Approximate values from a learned model for materials that may not exist (not calculations):

Compound	Theory	Remark	Valence band offset of AlInP2 with respect to GdScO3 [eV]
AlInP2(112) [zincblende (110)]/GdScO3(100) interface	ML-r²SCAN+rVV10 with HSE06 band edges	4f levels left out	2.57